| crystal | space group | theory | phonon-limited resistivity at 300 K [μΩ cm] |
|---|---|---|---|
| In6CrCuSe12 | R-3, rhombohedral | ML-r²SCAN | 154 |